Estimates, from a fitted model

Table. ML-estimated elastic stiffness constant C11 [GPa].
cubic Re<sub>3</sub>P<sub>7</sub> (No. 229) = 367
SnGeMn = 123
AlN0.99O0.01 = 401
PbMg<sub>0.17</sub>Nb<sub>0.83</sub>O<sub>3</sub> = 153
Ba<sub>2</sub>H<sub>2</sub>O<sub>3</sub> = 75
KHI<sub>2</sub> = 19.3
TiFeNi = 218
V3Co10 = 283
V<sub>0.22</sub>Cr<sub>0.78</sub> = 395
potassium hexabromopalladate (K<sub>2</sub>PdBr<sub>6</sub>) = 22.2
InCdAg<sub>2</sub> = 86
Cr<sub>8</sub>O = 334
Mo<sub>0.14</sub>As<sub>0.86</sub> = 174
Ba<sub>2</sub>Gd<sub>6</sub>In<sub>4</sub>Rh<sub>9</sub> = 129
stannic chloride (SnCl<sub>4</sub>) = 15.8
Mn<sub>3</sub>SiO = 206